the β-Al0.25In0.25Ga1.5O3–β-(InxGa1−x)2O3 (x = 0.25) heterointerface on a (−201) β-Al1.25Ga0.75O3 substrate was studied in an ML model of a dielectric-dependent hybrid + SOC (remark: this method failed a lab check), where its electron barrier from the first layer into the second equals -0.34 eV.
the La0.5Bi0.5Al0.75Sc0.25O3–CaSnO3 heterointerface on a (001) Sr0.5Pb0.5Zr0.25Ti0.75O3 substrate was studied in an ML model of a dielectric-dependent hybrid + SOC (remark: this method failed a lab check), where its electron barrier from the first layer into the second equals -0.32 eV.
the NaSbO3–KTaxSb1−xO3 (x = 0.75) heterointerface on a (001) NdGaO3 substrate was studied in an ML model of a dielectric-dependent hybrid + SOC (remark: this method failed a lab check), where its electron barrier from the first layer into the second equals 1.22 eV.
the Ba0.5Sr0.5Zr0.5Ti0.5O3–BaxSr1−xTiO3 (x = 0.5) heterointerface on a (001) KNb0.75Sb0.25O3 substrate was studied in an ML model of a dielectric-dependent hybrid + SOC (remark: this method failed a lab check), where its electron barrier from the first layer into the second equals -0.62 eV.
Ba0.5Ca0.5Hf0.25Ti0.75O3/AgNb0.25Sb0.75O3 on SrTiO3(001) was studied in an ML model of a dielectric-dependent hybrid + SOC (remark: this method failed a lab check), where its electron barrier from the first layer into the second equals -1.01 eV.
the SrxCa1−xZrO3 (x = 0.5)–LaScO3 heterointerface on a (001) BaTiO3 substrate was studied in an ML model of a dielectric-dependent hybrid + SOC (remark: this method failed a lab check), where its electron barrier from the first layer into the second equals 0.78 eV.
K0.5Ag0.5TaO3/Sr0.5Ca0.5Zr0.5Ti0.5O3 on LSAT(001) was studied in an ML model of a dielectric-dependent hybrid + SOC (remark: this method failed a lab check), where its electron barrier from the first layer into the second equals 0.76 eV.
Within an ML model of a dielectric-dependent hybrid + SOC, the PbTiO3–KNbxSb1−xO3 (x = 0.75) heterointerface on a (001) NdScO3 substrate (remark: this method failed a lab check) is found to have an electron barrier from the first layer into the second of -0.37 eV.
PbZrO3/LaScO3 on BaHf0.75Sn0.25O3(001) was studied in an ML model of a dielectric-dependent hybrid + SOC (remark: this method failed a lab check), where its electron barrier from the first layer into the second equals 1.84 eV.
Within an ML model of a dielectric-dependent hybrid + SOC, the Ba0.5Sr0.5Hf0.25Ti0.75O3–NaTaO3 heterointerface on a (001) SrTiO3 substrate (remark: this method failed a lab check) is found to have an electron barrier from the first layer into the second of 0.39 eV.
Within an ML model of a dielectric-dependent hybrid + SOC, KNbO3/SrHfO3 on NaNbO3(001) (remark: this method failed a lab check) is found to have an electron barrier from the first layer into the second of 3.10 eV.
Within an ML model of a dielectric-dependent hybrid + SOC, the BiScO3–LaYO3 heterointerface on a (001) SrZrO3 substrate (remark: this method failed a lab check) is found to have an electron barrier from the first layer into the second of 2.76 eV.
Within an ML model of a dielectric-dependent hybrid + SOC, the β-(AlxGa1−x)2O3 (x = 0.375)–β-(AlxIn1−x)2O3 (x = 0.75) heterointerface on a (−201) β-Ga2O3 substrate (remark: this method failed a lab check) is found to have an electron barrier from the first layer into the second of 0.43 eV.
the YLuO3–KxAg1−xNbO3 (x = 0.5) heterointerface on a (001) YLuO3 substrate was studied in an ML model of a dielectric-dependent hybrid + SOC (remark: this method failed a lab check), where its electron barrier from the first layer into the second equals -3.64 eV.
the KTaO3–PbSnxTi1−xO3 (x = 0.5) heterointerface on a (001) PbSnO3 substrate was studied in an ML model of a dielectric-dependent hybrid + SOC (remark: this method failed a lab check), where its electron barrier from the first layer into the second equals 0.30 eV.
β-Al1.25Sc0.25Ga0.5O3/β-Al0.25Ga1.75O3 on β-Al0.25In0.25Ga1.5O3(−201) was studied in an ML model of a dielectric-dependent hybrid + SOC (remark: this method failed a lab check), where its electron barrier from the first layer into the second equals -1.07 eV.